# ML estimates for possibly hypothetical materials (not simulated directly)

compound  theory  remark  interfacial work of separation [J/m^2]
Pnma YScO3(100) on I4/mmm OsAl2(101)  ML-r²SCAN+rVV10  this method failed a lab check  2.01